README: all listed values are machine-learned estimates of what the stated method would give and should not be cited as calculations or measurements. Some random noise has been added.

System: a layer of Ag(111) on a substrate of tetragonal zirconia-type ZrO2(001) with 0.56 ML of Al sandwiched between them (remark: this method failed a lab check: a work of adhesion's change between two substrates); functional: estimated r2SCAN+rVV10; work of separation (relaxed separated slabs minus the joined interface, per unit area, with the impurity on its preferred side): 1.2 J/m2.
Estimated r2SCAN+rVV10 | the RuAl(110)/β-YF3-type YF3(111) boundary decorated with Cl at 6.7 atoms per nm² (remark: this method failed a lab check: a work of adhesion's change between two substrates) | impurity-modified work of separation | 0.29 J/m2
Estimated relaxed work of adhesion for the TiN(001)/rock salt-type MgO(110) junction incorporating 0.25 ML of F (remark: this method failed a lab check: a work of adhesion's change between two substrates) (estimated r2SCAN+rVV10): 1.67 J/m2.
For a system consisting of the NiAl(110)/rock salt-type TaN(110) junction incorporating 7.3 atoms of Zr per square nanometre (remark: this method has passed no lab check, and failed one on pairs that react), the estimated r2SCAN+rVV10 work of separation (relaxed, with the impurity staying on whichever surface gives the lower energy) is 3.72 J/m2.
